Estimated by a model fitted to DFT

## 3C-silicon carbide, P dopant on a Si site neighboring interstitial N
ML-predicted DFT-HSE06 results
remark: shallow levels aren't counted
(2+/+) double donor level above the valence band: 0.3 eV

## cubic aluminum arsenide, I dopant on an As site neighboring a Sb dopant on an Al site
ML-predicted DFT-HSE06 results
complex binding energy ((I<sub>As</sub>-Sb<sub>Al</sub>)[0] from I<sub>As</sub>[0] + Sb<sub>Al</sub>[0], > 0 is attractive): 0.79 eV

## wurtzite gallium nitride (space group P6<sub>3</sub>mc, #186), Se dopant on a N site neighboring a Si dopant on a Ga site
ML-DFT-HSE06 results
complex binding energy ((Se<sub>N</sub>-Si<sub>Ga</sub>)[2+] from Se<sub>N</sub>[+] + Si<sub>Ga</sub>[+], > 0 is attractive): -0.77 eV

## hafnon (hafnium silicate), Mg dopant on a Hf site neighboring a Re dopant on a Si site
ML-predicted DFT-HSE06 results
complex binding energy ((Mg<sub>Hf</sub>-Re<sub>Si</sub>)[5-] from Mg<sub>Hf</sub>[2-] + Re<sub>Si</sub>[3-], > 0 is attractive): -1.63 eV

## zinc-blende SiGe (space group F-43m), N on Ge's site next to P on Ge's site, an ordered alloy
ML-DFT-HSE06 results
remark: shallow levels aren't counted
(2+/+) double donor level above the valence band: 0 eV

## HfO2 (space group P21/c), Ni migration by the vacancy mechanism, monoclinic, on Hf's site, paired with a vacancy of Hf, charge +2
ML-DFT-r2SCAN results
migration barrier: 3.04 eV

## zinc blende gallium arsenide (space group F-43m, #216), Hf dopant on a Ga site neighboring a W dopant on a Ga site
estimated DFT-HSE06 results
complex binding energy (neutral pair from neutral constituents, > 0 is attractive): 0.51 eV

## rhombohedral LaAlO3 (space group R-3c), Cu on Al's site next to W on La's site
ML-predicted DFT-HSE06 results
complex binding energy ((Cu<sub>Al</sub>-W<sub>La</sub>)[-] from Cu<sub>Al</sub>[2-] + W<sub>La</sub>[+], > 0 is attractive): 0.74 eV